{"formula": "Ge(111)/PtSn2 interface", "xc": "ML-r2SCAN with HSE06 band edges", "remark": "this method failed a lab check", "electron barrier height [eV]": 0.71}
{"formula": "GaAs(110)/VP interface", "xc": "ML-r2SCAN with HSE06 band edges", "remark": "this method failed a lab check", "electron barrier height [eV]": 0.65}
{"formula": "Si(001)/CoSn2 interface, with S segregated at the interface", "xc": "ML-r2SCAN with HSE06 band edges", "remark": "this method failed a lab check", "electron barrier height [eV]": 0.51}
{"formula": "BaSi on β-Ga2O3(001)", "xc": "ML-r2SCAN with HSE06 band edges", "remark": "this method failed a lab check", "electron barrier height [eV]": -0.12}
{"formula": "Si(110)/Pt3In interface", "xc": "ML-r2SCAN with HSE06 band edges", "remark": "this method failed a lab check", "electron barrier height [eV]": 0.68}
{"formula": "GaN(10-10)/V3Ge interface", "xc": "ML-r2SCAN with HSE06 band edges", "remark": "this method failed a lab check", "electron barrier height [eV]": 0.77}
{"formula": "Si(110)/VNi3 interface, with Be segregated at the interface", "xc": "ML-r2SCAN with HSE06 band edges", "remark": "this method failed a lab check", "electron barrier height [eV]": 0.59}
{"formula": "RuGa on GaP(001)", "xc": "ML-r2SCAN with HSE06 band edges", "remark": "this method failed a lab check", "electron barrier height [eV]": 1.33}
{"formula": "InAlP2(110)/Sb interface", "xc": "ML-r2SCAN with HSE06 band edges", "remark": "this method failed a lab check", "electron barrier height [eV]": 1.06}
{"formula": "3C-SiC(110)/Sc interface", "xc": "ML-r2SCAN with HSE06 band edges", "remark": "this method failed a lab check", "electron barrier height [eV]": 0.55}
{"formula": "ZrRuSi on AlN(0001)", "xc": "ML-r2SCAN with HSE06 band edges", "remark": "this method failed a lab check", "electron barrier height [eV]": 2.68}
{"formula": "4H-SiC(0001)/Hf5Si3 interface", "xc": "ML-r2SCAN with HSE06 band edges", "remark": "this method failed a lab check", "electron barrier height [eV]": 0.95}